# Predictions of a model fitted to DFT for real and hypothetical materials

With ML-r2SCAN meta-GGA, we obtain for La4Al3Cu2Ag3 (Pmm2) a small-sphere absorption in water over the 400–700 nm range of 22.4 μm²/μm³.

With ML-r2SCAN meta-GGA, we obtain for Ag2MnC4O8 (P2_1/c, #14) an elastic constant C11 of 73 GPa.